ML estimates for known or invented materials.

According to ML-HSE06, monoclinic BaBiNO5 (Cm) has a high-frequency dielectric constant of 3.24.

According to ML-HSE06, Zn4FeCuH6F6 (Cm) has a high-frequency dielectric constant of 2.87.

According to ML-r²SCAN, Ge3TiO8 (P3221) has a r2SCAN electronic dielectric constant of 2.99.

According to ML-r²SCAN, TlAgBi2Te4 (R-3m) has a r2SCAN electronic dielectric constant of 26.0.

According to ML-r2SCANh, monoclinic Mg2Na3NbO6 (C2/m) has a high-frequency dielectric constant of 3.22.

At the ML-r2SCAN+U and HSE06 level, rhombohedral B2CeIn3O12Sb2 (R3) shows a high-frequency dielectric constant of 3.90.

According to ML-HSE06, triclinic B2BaMg2O6 (P-1) has a high-frequency dielectric constant of 2.60.

According to ML-HSE06, Fe2Ge3O8 (C2/m) has a high-frequency dielectric constant of 3.72.

According to ML-HSE06, orthorhombic AsBK2O4 (Cmc2_1) has a high-frequency dielectric constant of 2.58.

According to ML-HSE06, cubic GaLi3O12Si2Ta2 (Pn-3) has a high-frequency dielectric constant of 3.83.

At the ML-r2SCAN and r2SCAN+rVV10 level, rhombohedral CoIr3K4S8 (R-3m) shows a high-frequency dielectric constant of 8.3.

According to ML-HSE06, monoclinic CrMg5O6 (C2/m) has a high-frequency dielectric constant of 3.27.

According to ML-r²SCAN, orthorhombic MoN3Y (Ama2) has a r2SCAN electronic dielectric constant of 7.47.

At the ML-r²SCAN level, monoclinic Ca3P4Se16Sr5 (Pm) shows a r2SCAN electronic dielectric constant of 5.73.

According to ML-r²SCAN, Ba2GeSeSO2 (Pmc21) has a r2SCAN electronic dielectric constant of 4.17.

At the ML-r²SCAN level, monoclinic B2Mg2O19Pt2Zn10 (Pm) shows a r2SCAN electronic dielectric constant of 4.31.

According to ML-r²SCAN, rhombohedral Ag2Ca7F48Ge7 (R3) has a r2SCAN electronic dielectric constant of 2.25.

According to ML-r²SCAN, KHg2AlTe4 (I-42m) has a high-frequency dielectric constant of 8.7.

According to ML-r²SCAN, monoclinic AsBaK3Sc4Se7 (C2/c) has a high-frequency dielectric constant of 6.77.

According to ML-HSE06, monoclinic F5Fe2H3N3Se2 (C2/c) has a high-frequency dielectric constant of 3.80.

According to ML-r2SCAN+U and HSE06, trigonal HgIrMnO6 (P-31c) has a high-frequency dielectric constant of 9.4.

At the ML-r²SCAN level, monoclinic Ag3AsSSe (P2_1/c) shows a r2SCAN electronic dielectric constant of 11.2.

At the ML-r2SCANh level, rhombohedral I3Li6SeTaTe3 (R3) shows a high-frequency dielectric constant of 3.94.

At the ML-r²SCAN level, Ca2ZnSbAs (P21/m) shows a r2SCAN electronic dielectric constant of 9.6.